Learned estimates of DFT results for real and hypothetical materials (not first-principles results)

With ML-r²SCAN, we obtain for a (103)-oriented surface of ordered In0.5Al0.5P [I-42d] a surface energy of 1.02 J/m².
Calculations on a Re(0001)/SrHfO3(001) stack with ML-r²SCAN+rVV10 with HSE06 band edges yield a Schottky barrier Φ_n of 1.84 eV.
Calculations on ordered Cs1.5Rb0.5VICl5 [Imm2] with ML-r²SCAN+U+rVV10 yield a m_e* of 4.8 m0.
With an ML model of the study of a defect (r²SCAN, against HSE06's band edges), we obtain for Pt_i in SbAsTe3 [Pnma] (remark: further charges may be stable) a defect formation energy (DFE) with E_F at the center of the band gap, under defect-favoring growth conditions of 1.54 eV.
Calculations on Ru3Ge [Cmcm] with ML-r²SCAN yield a ħω_p of 3.97 eV.
Calculations on V_N^{×} in Zr2CuN3 [Immm] (N-rich growth conditions) with ML-r²SCAN yield a formation energy of 1.83 eV.
With ML-r²SCAN, we obtain for amorphous La0.73Si0.27OxNy (N/(N+O) = 0.13) (remark: a learned potential made the glass) a predicted bandgap energy with band tails included of 3.32 eV.
With ML-r²SCAN+rVV10 with HSE06 band edges, we obtain for a Pt3Sn(111)/La2SiO5(100) stack a Schottky barrier Φ_n of 3.40 eV.
Calculations on a (001)-oriented surface of Cs6TeS2Cl12 [P-4] with ML-r²SCAN+rVV10 yield a surface energy of 0.21 J/m².
Calculations on Si2N2O(110) [Cmc21] deposited on CaSnO3(0001) [R-3], fit 2 with ML-r²SCAN+rVV10 with HSE06 band edges yield a valence-band offset (film minus the substrate) of 1.18 eV.
With ML-r²SCAN, we obtain for Sc3Pt [Pnma] a shear elastic modulus of 28.4 GPa.
With ML-r²SCAN, we obtain for Hg12In2Be3La5Se17 [R3m] a shear elastic modulus of 12.7 GPa.
With an ML model of a dielectric-dependent hybrid+SOC, we obtain for β-Al1.25In0.25Ga0.5O3/β-In0.5Ga1.5O3 on β-Ga2O3(010) (remark: this method failed a lab check) a valence-band offset (first layer minus the second layer) of -0.18 eV.
Calculations on Sn4Cu3I [R3] with ML-HSE06 yield a predicted VBM–CBM gap of 0.06 eV.
Calculations on Si in dilute solid solution in bcc Ta with ML-r²SCAN yield an enthalpy of solution from the pure element of -0.68 eV.
Calculations on amorphous As29Ge25Te46 with ML-r²SCAN+rVV10 (remark: a learned potential made the glass) yield an elastic modulus of 23.7 GPa.
Calculations on Sb on S's site in SrS3 [P-421m] with ML-HSE06 (remark: further charges may be stable) yield a charge-state transition level (+/0) referenced to the VBM of 0.77 eV.
Calculations on V_Nb^{×} in Nb6BaO16 [Amm2] (Nb-rich growth conditions) with ML-r²SCAN yield a formation energy of 13.10 eV.
With ML-r²SCAN with HSE06's shift, we obtain for amorphous W0.81Al0.19OxNy (N/(N+O) = 0.32) (remark: a learned potential made the glass; this method failed a lab check) a predicted Tauc bandgap E_g of 3.27 eV.
Calculations on HfCoSiNiGe2 [P4/nmm] with ML-r²SCAN yield a bulk modulus K of 167 GPa.
Calculations on amorphous La0.47Si0.36Sc0.17OxNy (N/(N+O) = 0.15) with ML-r²SCAN (remark: a learned potential made the glass) yield a formation energy per atom (ΔE_f) of -3.16 eV/atom.
With ML-r²SCAN, we obtain for Nb3Al on amorphous ZrO2 with 7 O/nm² between them (remark: a learned potential made the glass) an unrelaxed interfacial separation energy per unit area of 2.86 J/m².
Calculations on the Ti2Ga3/GaN(0001) interface with ML-r²SCAN with HSE06 band edges (remark: this method failed a lab check) yield a Schottky barrier Φ_n of 0.45 eV.
Calculations on SnAgYSe3 [P3m1] with ML-r²SCAN+rVV10 yield a formation energy from the elements of -1.04 eV/atom.
Calculations on the (30-1) surface of Ca2RuO5 [P-1] (from the bulk band edges) with ML-HSE06 yield an E_vac − E_VBM of 6.49 eV.
Calculations on ordered K3I0.5Br0.5O2 [Pm-3] with ML-r²SCAN+rVV10 yield a hole effective mass m_p* of 10.0 m0.
Calculations on Pb5Co3Fe14Sc8 [P21/m] with ML-r²SCAN yield a shear elastic modulus of 41.9 GPa.
With ML-r²SCAN, we obtain for the (112) surface of TiNiRhPd [Pmmm] a work function φ of 4.76 eV.
Calculations on a (110)-oriented surface of PdRh4 [I4/m] with ML-r²SCAN yield a work function φ of 4.62 eV.
With ML-r²SCAN+rVV10, we obtain for WHgBa2O6 [Fm-3m] a bulk modulus K of 135 GPa.
With ML-r²SCAN with hybrid band edges, we obtain for a film of a-Ti0.8Mg0.2O1.54N0.17 on GaN (remark: a learned potential made the glass; this method failed a lab check) a conduction band offset (CBO, the insulator relative to the semiconductor) of 0.54 eV.
Calculations on the (10-10) surface of Mo6N5 [P63/mmc] with ML-r²SCAN yield a surface energy of 2.51 J/m².